Surrogate-model predictions

| Crystal | Theory | Remark | Result |
|---|---|---|---|
| Pb(001) on top of B-terminated Ta$_2$B(001) | surrogate r²SCAN+rVV10 | this method has passed no lab check, and failed one on pairs that react | interfacial cleavage energy 1.8 J m-2 |
| P4/mmm CuAu(110) on I-42d CuInSe2(110) | surrogate r²SCAN+rVV10 | this method failed a lab check: work of separation | work of separation (WoS) 1.2 J m-2 |
| Ru(0001) on top of Cu$_2$O(111) | surrogate r²SCAN+rVV10 | this method failed a lab check: a work of adhesion's change between two substrates | interfacial cleavage energy 2.4 J m-2 |
| Ca$_3$SnO(110)/SrGa$_4$O$_7$(001) | surrogate r²SCAN+rVV10 | - | work of separation (WoS) 2.2 J m-2 |
| monoclinic MoO$_2$(010)/PtF$_4$(100) | surrogate r²SCAN+rVV10 | this method failed a lab check: work of separation | work of separation (WoS) 3 J m-2 |
| CrO$_2$(110)/Ba$_2$HfS$_4$(110) | surrogate r²SCAN+rVV10 | this method failed a lab check: work of separation | work of separation (WoS) 1.3 J m-2 |
| C2/m Sr2Ru3O10(10-1) on I4/mcm W2B(001) | surrogate r²SCAN+rVV10 | - | work of separation (WoS) 5.8 J m-2 |
| Imma BaAg2(011) on Pm-3m ScPd3(111) | surrogate r²SCAN+rVV10 | - | work of separation (WoS) 2 J m-2 |
| Pt$_3$Te$_4$(0001)/AlB2-type YSi$_2$(10-10) | surrogate r²SCAN+rVV10 | - | work of separation (WoS) 0.6 J m-2 |
| SrRuO$_3$(100)/CoPt(001) | surrogate r²SCAN+rVV10 | - | work of separation (WoS) 2.4 J m-2 |
| ThRh$_3$(100)/PtTe$_2$(0001) | surrogate r²SCAN+rVV10 | - | work of separation (WoS) 2.5 J m-2 |
| Pm-3m MgAg(110) on Cmc21 Ag2GeS3(100) | surrogate r²SCAN+rVV10 | this method failed a lab check: work of separation | work of separation (WoS) 1 J m-2 |